ML-DFT (r2SCAN) predicts that tetragonal CdCu2MnAs4 (space group I-42m, no. 121) (remark: without LO-TO splitting) has a highest phonon wavenumber at q = 0 (without LO–TO splitting) of 253 cm^-1.
ML-DFT (r2SCAN) gives NaScBe3Al2Cu2S9 (space group P-1) (remark: without LO-TO splitting) a highest phonon wavenumber at q = 0 (without LO–TO splitting) of 583 cm^-1.
ML-r²SCAN+rVV10 gives triclinic Al6In10GaAs3P14 (space group P-1, no. 2) (remark: without LO-TO splitting) a highest phonon wavenumber at q = 0 (without LO–TO splitting) of 420 cm^-1.
ML-hybrid DFT (HSE06) predicts that Sr2Ge3O8 (space group Cmmm) (remark: without LO-TO splitting) has a highest phonon wavenumber at q = 0 (without LO–TO splitting) of 813 cm^-1.
ML-DFT (r2SCAN) gives Ba2Cs2ThS5 (space group Pmmm) (remark: without LO-TO splitting) a highest phonon wavenumber at q = 0 (without LO–TO splitting) of 287 cm^-1.
ML-DFT (r2SCAN) predicts that tetragonal Li2O (space group P4_2/mnm, no. 136) (remark: without LO-TO splitting) has a highest phonon wavenumber at q = 0 (without LO–TO splitting) of 711 cm^-1.
ML-DFT (r2SCAN) gives cubic Pb2SrWO6 (space group Fm-3m, no. 225) (remark: without LO-TO splitting) a highest phonon wavenumber at q = 0 (without LO–TO splitting) of 855 cm^-1.
ML-HSEsol gives monoclinic TlSbP2S6 (space group P2_1, no. 4) (remark: without LO-TO splitting) a highest phonon wavenumber at q = 0 (without LO–TO splitting) of 651 cm^-1.
ML-r²SCAN+U+rVV10 predicts that rhombohedral Cs6CaVCl14 (space group R3m, no. 160) (remark: without LO-TO splitting) has a highest phonon wavenumber at q = 0 (without LO–TO splitting) of 348 cm^-1.
ML-r²SCAN+rVV10 predicts that monoclinic LaTiSiO4N (space group Cc, no. 9) (remark: without LO-TO splitting) has a highest phonon wavenumber at q = 0 (without LO–TO splitting) of 1019 cm^-1.
ML-DFT (r2SCAN) gives monoclinic YbVO4 (space group C2/c, no. 15) (remark: without LO-TO splitting) a highest phonon wavenumber at q = 0 (without LO–TO splitting) of 869 cm^-1.
ML-r²SCANh gives triclinic SbPS4 (space group P-1, no. 2) (remark: without LO-TO splitting) a highest phonon wavenumber at q = 0 (without LO–TO splitting) of 608 cm^-1.
ML-DFT (r2SCAN) predicts that tetragonal Cu2MgSiSe4 (space group I-42m, no. 121) (remark: without LO-TO splitting) has a highest phonon wavenumber at q = 0 (without LO–TO splitting) of 405 cm^-1.
ML-r²SCAN+rVV10 predicts that triclinic Sr3Ca3Mg2Mn2Sb4C4 (space group P1, no. 1) (remark: without LO-TO splitting) has a highest phonon wavenumber at q = 0 (without LO–TO splitting) of 1072 cm^-1.
ML-hybrid DFT (HSE06) gives orthorhombic YGaO3 (space group Pnma, no. 62) (remark: without LO-TO splitting) a highest phonon wavenumber at q = 0 (without LO–TO splitting) of 685 cm^-1.
ML-DFT (r2SCAN) predicts that tetragonal FeNi5Sb (space group P4/mmm, no. 123) (remark: without LO-TO splitting) has a highest phonon wavenumber at q = 0 (without LO–TO splitting) of 299 cm^-1.